Estimates for ideal, clean interfaces

Formula; Theory; Remark; Ideal work of separation [J/m^2]
CoSi2(111)/Pd(111) interface; ML-estimated r²SCAN+rVV10; this method has passed no lab check, and failed one on pairs that react; 4.3
Tm(0001)/CsBr(100) junction; ML-estimated r²SCAN+rVV10; this method failed a lab check: work of separation; 0.6
ZrGe2(001)/WB(001) junction; ML-estimated r²SCAN+rVV10; -; 2.8
cubic ZnS(100)/cubic PbTiO3(100) junction; ML-estimated r²SCAN+rVV10; -; 1.3
OsB2(210)/La(001) interface; ML-estimated r²SCAN+rVV10; this method has passed no lab check, and failed one on pairs that react; 3.2
KSnAs(10-10)/LaSeF(10-10) junction; ML-estimated r²SCAN+rVV10; -; 0.5
P6/mmm MgB2(10-11) on Fm-3m RbH(100); ML-estimated r²SCAN+rVV10; this method failed a lab check: work of separation; 0.5
I41/amd Sn(101) on P4/mmm TiAl(101); ML-estimated r²SCAN+rVV10; -; 2.2
InS(100)/Si3Ge(110) [diamond structure (100)] junction; ML-estimated r²SCAN+rVV10; -; 0.9
YP(100)/Ir(111) junction; ML-estimated r²SCAN+rVV10; -; 3
Au(111)/Ti3AlN(111) junction; ML-estimated r²SCAN+rVV10; -; 3.9
Pm-3m Pd3Sn(100) on Cmcm LaRh(111); ML-estimated r²SCAN+rVV10; -; 3.1
Ti3SiC2(0001)/LaCu2(0001) junction; ML-estimated r²SCAN+rVV10; -; 3.7
YSi(111)/SrZnO2(001) junction; ML-estimated r²SCAN+rVV10; this method failed a lab check: work of separation; 1.6
NiSi(011)/HfO2(001) (Pbca) junction; ML-estimated r²SCAN+rVV10; this method failed a lab check: work of separation; 1.5
Fd-3m YPt2(110) on P6222 NbSi2(10-10); ML-estimated r²SCAN+rVV10; -; 4.1
LaAlO3(10−10)/Pd(001) interface; ML-estimated r²SCAN+rVV10; this method failed a lab check: a work of adhesion's change between two substrates; 1.2
Ir(111)/TiO2(101) (P42/mnm) junction; ML-estimated r²SCAN+rVV10; this method failed a lab check: work of separation; 1.7
AgLaOS(102)/Sr2TiO4(001) junction; ML-estimated r²SCAN+rVV10; -; 1
Cmcm Fe3Al2Si4(001) on P63/mmc Ti2InN(0001); ML-estimated r²SCAN+rVV10; -; 4.3
P63/mmc Be(10-11) on P-3m1 PtTe2(0001); ML-estimated r²SCAN+rVV10; -; 0.8
Sn(100)/Co3O4(110) junction; ML-estimated r²SCAN+rVV10; this method failed a lab check: work of separation; 1.8
P3221 SiO2(10-10) on R3c BiAlO3(11-20); ML-estimated r²SCAN+rVV10; -; 3.1
Ti-terminated PbTiO3(100)/Sc(0001) interface; ML-estimated r²SCAN+rVV10; this method failed a lab check: a work of adhesion's change between two substrates; 3
BaAg2(121)/Ti3SiC2(0001) junction; ML-estimated r²SCAN+rVV10; -; 2.2
MgAg(111)/PbI2(0001) junction; ML-estimated r²SCAN+rVV10; this method failed a lab check: work of separation; 0.3
P-31m Ta2N(10-10) on Pna21 CdP2(010); ML-estimated r²SCAN+rVV10; this method failed a lab check: work of separation; 2.4
HfMo2(100)/CsF(100) junction; ML-estimated r²SCAN+rVV10; this method failed a lab check: work of separation; 0.8
Pm-3m CuAu3(110) on P63mc MoN(10-10); ML-estimated r²SCAN+rVV10; -; 2.9
YB4(001)/KAlF4(001) junction; ML-estimated r²SCAN+rVV10; this method failed a lab check: work of separation; 1.3
NbGe2(0001)/Ti(0001) junction; ML-estimated r²SCAN+rVV10; -; 4.7
Th3N4(01-15)/Gd3BiO3(20-1) junction; ML-estimated r²SCAN+rVV10; -; 1.9